Estimated by a model fitted to DFT

cubic CsAu(110) covered by tetragonal CuInSe2(103) was studied in ML-predicted r2SCAN+rVV10, where its work of separation equals 0.61 J/m².
Within ML-predicted r2SCAN+rVV10, cementite-type Cr3C(010) covered by cubic Cu3Au(111) is found to have a work of separation of 4.27 J/m².
Within ML-predicted r2SCAN+rVV10, tetragonal TaRu(101) covered by CaF2-type NiSi2(110) is found to have a work of separation of 4.26 J/m².
Within ML-predicted r2SCAN+rVV10, cubic Yb(111) covered by tetragonal Ti4O5(101) is found to have a work of separation of 2.3 J/m².
Fd-3m YIr2(100) on I-42d ZnGeP2(100) was studied in ML-predicted r2SCAN+rVV10 (remark: this method failed a lab check: work of separation), where its work of separation equals 3.61 J/m².
SiO2(101) (P41212) covered by trigonal SnS2(0001) was studied in ML-predicted r2SCAN+rVV10, where its work of separation equals 0.9 J/m².
Pnnm FeAs2(001) on I41/a CaWO4(101) was studied in ML-predicted r2SCAN+rVV10, where its work of separation equals 0.69 J/m².
Within ML-predicted r2SCAN+rVV10, rhombohedral MoB2(01-12) covered by rhombohedral Bi(01-12) is found to have a work of separation of 2.06 J/m².